Within ML-r2SCAN+rVV10, Au(001) on CaSnO3(001) (orthorhombic perovskite structure) (remark: this method failed a lab check) is found to have a work of separation of 1.02 J/m².
a Ca3Pt(110) slab [#82] was studied in ML-r2SCAN meta-GGA, where its work function equals 2.70 eV.
Sc2Ti2AlTlO10 [#2] (temperature: 300) was studied in ML-r2SCAN meta-GGA, where its mean lattice thermal conductivity with one isotope of each element at 300 K by the Boltzmann equation in r2SCAN equals 3.9 W/(m K).
Within ML-DFT (PBEsol), YMo2Si2C [#123] is found to have an estimated band gap of 0.00 eV.